Machine-learning estimates, not calculations

rock-salt MgO, 1NN complex of one B atom in place of a host Mg atom with a single La atom replacing Mg; ML-estimated HSE06 (remark: shallow levels aren't counted); ε(-1/-3) above the valence band maximum: 6.4 eV
Al2O3 in R-3c, 0 state of Ru(i), corundum; estimated HSE06; activation energy for migration: 2.27 eV
HfO2 in P21/c, P_O with a neighbouring V_O with charge +3, monoclinic; ML-r2SCAN; kinetic barrier to long-range diffusion: 2.4 eV
HfZrO4 in Pc, Sc on Hf's site next to W on Hf's site, an ordered alloy; estimated HSE06; binding energy (attraction positive) for Sc_Hf(-1) + W_Hf(+1) → Sc_Hf–W_Hf(0): 0.25 eV
quartz-type GeO2, complex of In on the Ge site and interstitial H; ML-predicted HSE06 (remark: shallow levels aren't counted); transition level above valence band (+1/0): 0.53 eV
bulk hexagonal BN, Se on N's site next to Si on N's site; ML-HSE06; binding energy (positive if they attract) (Se_N(+1) + Si_N(+1) → Se_N–Si_N(+2)): -0.61 eV
wurtzite GaN in P63mc, Ca_Ga-Hf_Ga pair; ML-HSE06; binding energy when E_F lies at mid-gap: 0.57 eV
bulk 2H-MoS2, complex of substitutional fluorine on the sulfur sublattice and a Co_i interstitial; ML-estimated HSE06 (remark: shallow levels aren't counted); CBM-referenced depth of ε(0/-1): 0.02 eV
litharge-type SnO, interstitial Bi carrying total charge +1; surrogate r2SCAN; migration barrier: 0.8 eV
ZnO in P63mc, Mo migration by the interstitial mechanism, wurtzite, charge +6; estimated HSE06; activation energy for migration: 1.88 eV
rutile SnO2, Ag on Sn's site next to Hf on Sn's site; surrogate HSE06; complex binding energy for total charge 0: 0.43 eV
β-Ga2O3, complex of one Ta atom in place of a host Ga atom and the N-on-O substitution at nearest-neighbour separation; ML-predicted HSE06; association energy for N_O(-1) + Ta_Ga(+1) → N_O–Ta_Ga(0): 0.62 eV
β-Si3N4, complex of Ga in place of one Si atom and substitutional Ti on the Si sublattice; estimated HSE06; binding energy (positive if they attract) (Fermi level at the valence band's top): 0.04 eV
baddeleyite (ZrO2), Cl on O's site next to Ga on O's site; estimated HSE06 (remark: shallow levels aren't counted); (-2/-3) level measured from the valence band maximum: 5.16 eV
silicon, silver at a silicon site next to a cobalt atom at an interstitial site; surrogate HSE06; reaction energy gain for Ag_Si(-1) + Co_i(0) → Ag_Si–Co_i(-1): 1.39 eV
wurtzite AlN in P63mc, complex of Li in place of one Al atom and an extra, interstitial N atom; surrogate HSE06; energy released by the reaction Li_Al(-2) + N_i(-1) → Li_Al–N_i(-3): -0.77 eV
diamond-cubic Ge in Fd-3m, Co atom occupying a Ge site next to Zn in place of one Ge atom; ML-predicted HSE06; binding energy when E_F lies at mid-gap: 0.2 eV
hexagonal La2O3 in P-3m1, complex of Fe at a site normally held by La and As on the O sublattice at nearest-neighbour separation; surrogate HSE06; stabilization energy of the pair in As_O(0) + Fe_La(0) → As_O–Fe_La(0): 1.52 eV
SiO2, Te on O moving with a neighbouring V_O [+2], α-quartz; estimated HSE06; energy barrier for diffusion (excluding formation): 4.17 eV
zinc-blende GaP, F interstitial paired with interstitial Li; ML-predicted HSE06 (remark: shallow levels aren't counted); ε(+2/0) − E_V: 0.03 eV
bixbyite In2O3, 0 state of mobile interstitial Pt; estimated r2SCAN; migration barrier: 1.45 eV
4H-SiC, Se on the C sublattice directly beside a single As atom replacing Si; ML-estimated HSE06; complex binding energy with E_F at the conduction band's bottom: 0.8 eV
zinc-blende GaAs, Mo at a Ga site next to a Cu interstitial; surrogate HSE06; reaction energy gain for Mo_Ga(0) + Cu_i(+1) → Mo_Ga–Cu_i(+1): 0.37 eV
rhombohedral LaAlO3, Cd occupying one Al site and W on the Al sublattice on neighbouring sites; surrogate HSE06; equilibrium binding energy at the conduction band's bottom: -0.01 eV